These notes report only estimates from a machine-learned model of what the named methods would give, not calculations or measurements. Some random noise has been added.

This section concerns the Zn_i defect at the interface of Si(111) with an overlayer of Y3Ge5 (remark: an idealized interface), whose interfacial segregation energy in estimated r2SCAN is -0.83 eV.
Here the binding energy (separated minus paired, all defects neutral) for a pair of adjacent defects in Ga2O3 comprising N at an interstitial site and one Se atom in place of a host O atom is given by estimated HSE06 as 0.4 eV.
Method: estimated HSE06; property: pair binding energy; structure: one Zr atom in an interstitial position adjacent to Zn substituting for Ge in rutile GeO2 (remark: all defects neutral); value: 7.36 eV.
Note that the estimated r2SCAN minimum segregation energy (interface minus semiconductor interior, at the most favourable site) for the Mo interstitial at the junction of Nb3Ge and Si(111) (remark: an idealized interface) is about -2.97 eV.
What does estimated HSE06 give for the pair binding energy of a pair of adjacent defects in germanium comprising the Ta_i defect and substitutional Br on the Ge site (remark: all defects neutral)? 2.33 eV.
[estimated HSE06] The trapping energy (energy released when the neutral cluster binds one more neutral interstitial) for one Fe atom in an interstitial position added to a single Sn2V defect in germanium is 2.5 eV.
